ML-r²SCAN+rVV10 predicts that a (001) slab of ordered HgSn0.5Si0.5P2 (#82) has a specific surface energy of 0.84 J m⁻².
ML-r²SCAN+rVV10 gives glassy Zr0.58Hf0.26Si0.16O0.878N0.748 (remark: a learned potential made the glass) a Young's modulus of 150 GPa.
ML-DFT-r2SCAN predicts that a neutral missing S atom in MnSc24Se24S23 (#1) (S-rich) has an E_f of 0.88 eV.
ML-DFT-r2SCAN predicts that NaSm2OsO6 (#14) (remark: without LO-TO splitting) has a highest Γ-point phonon frequency of 716 1/cm.
ML-r²SCAN with HSE06 band edges gives BP(110) covered by AuCu (remark: this method failed a lab check) a Schottky barrier height for electrons of 1.25 eV.
ML-DFT-r2SCAN predicts that a Be3Sr/amorphous HfO2 gate stack (remark: a learned potential made the glass; this method failed a lab check) has a gate electrode EWF of 3.26 eV.
ML-DFT-r2SCAN predicts that titanium monoxide (#187) has an average linear thermal expansivity at T = 300 K of 7.1 ppm/K.
ML-DFT-r2SCAN predicts that the (10-1) surface of Ca2Ag3RuO6 (C2/m) has a specific surface energy of 0.76 J m⁻².
ML-DFT-r2SCAN predicts that the Mg_Ag + Ag_Mg antisite pair in Mg5Ag9 (#51) (charge: 0) has a defect formation energy E_form of a closely spaced antisite pair of 0.13 eV.
ML-r²SCAN+rVV10 gives InAsSe3 (P21/c) a shear modulus μ of 11.0 GPa.
ML-r²SCAN with HSE06 band edges predicts that a substitutional Cr impurity at the Ca site in Ca2PtSnO6 (#14) (remark: further charges may be stable) has an ε(−/0) − E_v of 2.75 eV.
ML-DFT-r2SCAN gives a (001) slab of CsBaBi (#129) a valence band maximum below the vacuum level of 2.29 eV.
ML-r²SCAN+rVV10 with HSE06 band edges gives the VS2/1L α-In2Se3 (tetrahedral In down) contact (remark: this method failed a lab check) a Schottky barrier height for electrons of 1.28 eV.
ML-r²SCAN with HSE06 band edges predicts that 6H-SiC(0001) covered by Co2B (remark: this method failed a lab check) has a Schottky barrier height for electrons of 1.08 eV.
ML-DFT-r2SCAN predicts that Si(110) covered by AuCu3 has an interfacial energy of 0.75 J m⁻².
ML-DFT-r2SCAN predicts that O in the Ti matrix (T = 900 K) has a grain boundary segregation free energy of -0.07 eV.